Estimates, from a fitted model

# ML-estimated elastic constant C11 [GPa]; ML-estimated bulk modulus K [GPa]; ML-estimated Debye temperature [K]; ML-estimated formation energy [eV/atom]
Ca2GeCl2O3 = 100 52 353 -2.71
Cu0.96Au0.04 = 175 145 331 -0.01
PbClI = 35.1 24.9 121 -0.92
HoZnCl5 = 40.4 21.4 189 -2.10
Y2TeO2 = 189 88 323 -3.28
Ga4Pt3 = 211 157 253 -0.61
YbGa5CoAu = 153 103 258 -0.47
aluminum monosulfide (AlS) = 125 31.9 323 -1.22
AgBi3I10 = 25.4 15.0 107 -0.37
Cd3Zn3PdS7 = 95 66 255 -0.76
Tm2HgS4 = 95 74 209 -1.73
BaHo3Sn3BrO11 = 230 142 398 -2.88
KLuCl4 (space group #88) = 37.1 19.4 171 -2.48
ordered K0.5Na0.5Cl = 44.9 21.3 268 -2.20
CaZn = 49.9 34.1 263 -0.24
TiNi2O4 = 281 184 581 -2.13
Mn0.93Ge0.07 = 170 122 430 -0.08
VCoNi = 272 201 477 -0.15
LiBrO3 = 67 30.4 322 -0.74
V0.784Si0.016Co6.32W0.88 = 325 229 476 -0.04
Ni3CoSb2O9 = 286 185 511 -1.50
Ru0.9Ag0.1 = 479 275 472 0.11
Ca4Nb2O9 = 223 128 528 -3.27
Pt0.85Ga0.15 = 306 256 232 -0.23